Estimates, from a fitted model

Columns: ML-estimated elastic constant C44 [GPa]; ML-estimated formation enthalpy [eV per atom]; ML-estimated thermal conductivity κ [W/m·K]
Cl2CsRb: 5.6 -2.27 0.92
SbSe3Tl3 (R3m, no. 160): 8.4 -0.35 0.318
Fe0.28Mn0.72 (Fm-3m, no. 225): 127 -0.04 12.3
Co5In6Mn3Ni3: 62 -0.10 10.3
Fe0.82Ni3.18: 127 -0.08 100
Ga1.19Ru2.81: 95 -0.13 10.4